# Values estimated by a neural network for real and hypothetical materials (not first-principles results)

Compound & Symmetry & Method & Electron-polaron mass m$_{pol}$ [m0] \\
\hline
Ba$_2$SiB$_3$Sb$_9$ & P6$_3$mc, No. 186 & ML-r2SCAN & 0.388 \\
Cs$_2$AgSbF$_6$ & Fm$\bar{3}$m, No. 225 & ML-r2SCAN+rVV10 and r2SCAN & 1.68 \\
HgBeS2 & Pmn21 & ML-r2SCAN & 0.266 \\
ordered In$_{0.5}$Ga$_{0.5}$BAs$_2$ & I4/m, No. 87 & ML-r2SCAN+rVV10 and r2SCAN & 0.209 \\